Approximate values from a learned model for materials that may not exist

ML-r2SCAN run on AgTe2O6 (P-31m, no. 162) finished: bulk over shear modulus = 3.57
ML-r²SCAN+rVV10 run on C16H20I2FeMnN6O2 (P-1, no. 2) finished: bulk over shear modulus = 2.28
ML-r2SCAN run on K3CaB5O10 (P-1) finished: bulk over shear modulus = 2.30
ML-r2SCAN run on Fe3Pd2Ge4 (C2/m, no. 12) finished: bulk over shear modulus = 2.34
ML-r2SCAN run on SrIr3In2 (P6/mmm, no. 191) finished: bulk over shear modulus = 2.16
ML-r²SCAN+rVV10 run on CsZnBr3 (P6_3/mmc, no. 194) finished: bulk over shear modulus = 2.36
ML-r2SCAN run on Cs7LiMo4O16 (Pc, no. 7) finished: bulk over shear modulus = 2.55
ML-r2SCAN run on TaSb2N2O (P-62m, no. 189) finished: bulk over shear modulus = 2.57
ML-r²SCAN+U run on Be5Zn10P12O48 (P31m, no. 157) finished: bulk over shear modulus = 2.37
ML-r²SCAN+rVV10 run on CoPd2Te6 (P-31m, no. 162) finished: bulk over shear modulus = 2.00
ML-r²SCAN+rVV10 run on Sc2SnSe5 (P6_3mc, no. 186) finished: bulk over shear modulus = 2.03
ML-r2SCAN run on Mg5Mn15Ge12 (Cmmm) finished: bulk over shear modulus = 1.36
ML-r2SCAN run on Ca2BiLuO6 (R-3) finished: bulk over shear modulus = 1.85
ML-r2SCAN run on SmRhMn3 (Fdd2, no. 43) finished: bulk over shear modulus = 2.26
ML-r2SCAN run on Mn8Sc4CN3 (P-3m1) finished: bulk over shear modulus = 1.242
ML-r²SCAN+rVV10 run on K2Ag2GeSe4 (Fddd, no. 70) finished: bulk over shear modulus = 2.41
ML-r2SCAN run on ordered PdAl0.5Ga0.5 (P4/mbm, no. 127) finished: bulk over shear modulus = 3.11
ML-r2SCAN run on BaMg2PdZn (P4/mmm, no. 123) finished: bulk over shear modulus = 1.99
ML-r2SCAN run on Mg3Br2 (R-3m, no. 166) finished: bulk over shear modulus = 1.91
ML-r2SCAN run on CaHfZn4 (P4/mmm) finished: bulk over shear modulus = 1.74
ML-r2SCAN run on Y3Sc3MnAlO (Fm-3m, no. 225) finished: bulk over shear modulus = 1.43
ML-r2SCAN run on Ce2O2C (P-3m1, no. 164) finished: bulk over shear modulus = 2.10
ML-r2SCAN run on Ca3RuBa8 (R-3m) finished: bulk over shear modulus = 1.78
ML-r2SCAN run on Mg4IrCu3 (P4/mmm, no. 123) finished: bulk over shear modulus = 2.06
ML-r2SCAN run on Ag2GeSb (Pmmn) finished: bulk over shear modulus = 4.13
ML-r²SCAN+U+rVV10 run on RaF4 (C2/c) finished: bulk over shear modulus = 2.81
ML-r²SCAN+rVV10 run on CsLa2Hf2Te3P2 (P-3m1, no. 164) finished: bulk over shear modulus = 1.72
ML-r2SCAN run on Sr4FeGe3O11 (Cc, no. 9) finished: bulk over shear modulus = 2.59
ML-r2SCAN run on LaFe5 (P6/mmm, no. 191) finished: bulk over shear modulus = 2.28
ML-r2SCAN run on V2Ge3Zn (P4/mmm, no. 123) finished: bulk over shear modulus = 1.67
ML-r²SCAN+rVV10 run on Mn4SiGe3Se12 (R-3, no. 148) finished: bulk over shear modulus = 2.05
ML-r2SCAN run on Zr2Zn2Al15 (P21212) finished: bulk over shear modulus = 1.82